Estimated by a model fitted to DFT

We ran estimated HSE06 on a nearest-neighbor As_Ga–V_P pair in zinc blende gallium phosphide (space group F-43m) and found that its complex binding energy (positive means attraction) for As_Ga⁰ + V_P⁻² → (As_Ga-V_P)⁻² is 1.77 eV.

When a nearest-neighbor Cd_Hf–Ta_Hf pair in monoclinic hafnia is calculated with surrogate HSE06, the complex binding energy (positive means attraction) for EF = Ev + Eg/2 is 0.64 eV.

When the complex formed by interstitial Li and interstitial vanadium in zinc blende gallium arsenide is calculated with ML-predicted HSE06, the complex binding energy (positive means attraction) for Li_i⁺¹ + vanadium_i⁰ → (Li_i-vanadium_i)⁺¹ is 0.23 eV.

We ran ML-predicted HSE06 on a nearest-neighbor N_i–Ni_i pair in cubic scandia and found that its complex binding energy (positive means attraction) for N_i⁻¹ + Ni_i⁺¹ → (N_i-Ni_i)⁰ is 1.06 eV.

We ran ML-estimated HSE06 on a nearest-neighbor Sr_In–V_O pair in bixbyite indium(III) oxide (space group Ia-3) (remark: shallow levels aren't counted) and found that its (+1/+2) level relative to the valence band maximum is 0.09 eV.

When a nearest-neighbor O_C–Fe_i pair in 4H-silicon carbide (space group P63mc) is calculated with ML-HSE06, the complex binding energy (positive means attraction) for O_C⁺¹ + Fe_i⁺¹ → (O_C-Fe_i)⁺² is 0.64 eV.

We ran ML-predicted HSE06 on a nearest-neighbor Al_Ge–Sr_Ge pair in tetragonal germania and found that its complex binding energy (positive means attraction) for n-type limit, EF = Ec is -0.74 eV.

We ran surrogate HSE06 on Al on Ga's site next to Ga on N's site in wurtzite GaN (space group P63mc) and found that its complex binding energy (positive means attraction) for Al_Ga⁰ + Ga_N⁺⁴ → (Al_Ga-Ga_N)⁺⁴ is 0.26 eV.

When As on Ga's site next to Si on O's site in InGaZnO4 (space group P2/m) (an ordered alloy) is calculated with estimated HSE06 (remark: shallow levels aren't counted), the (+6/+8) level relative to the valence band maximum is 0.49 eV.

When a nearest-neighbor La_Al–Lu_Al pair in alpha-aluminum oxide (space group R-3c) is calculated with ML-HSE06, the complex binding energy (positive means attraction) for La_Al⁰ + Lu_Al⁰ → (La_Al-Lu_Al)⁰ is 0.17 eV.

When interstitial Mn next to interstitial Mn in diamond cubic Si (space group Fd-3m) is calculated with ML-predicted HSE06, the complex binding energy (positive means attraction) for Mn_i⁰ + Mn_i⁺¹ → (Mn_i-Mn_i)⁺¹ is 1.04 eV.

We ran estimated r2SCAN on Ga migration by the interstitial mechanism in C (space group Fd-3m) (diamond-cubic, charge +3) and found that its migration barrier is 2.36 eV.

When V_Ge-mediated Fe_Ge diffusion in diamond-cubic germanium (neutral) is calculated with estimated HSE06, the migration barrier is 0.96 eV.

We ran ML-estimated r2SCAN on Lu migration by the interstitial mechanism in AlAs (space group F-43m) (zinc-blende, charge +3) and found that its migration barrier is 1.65 eV.

When a nearest-neighbor P_O–Ni_i pair in cubic yttria (space group Ia-3) is calculated with ML-estimated HSE06 (remark: shallow levels aren't counted), the (0/+1) level relative to the valence band maximum is 2.68 eV.

We ran surrogate HSE06 on a nearest-neighbor N_O–Ta_Ga pair in monoclinic gallium(III) oxide and found that its complex binding energy (positive means attraction) for neutral defects is 1.99 eV.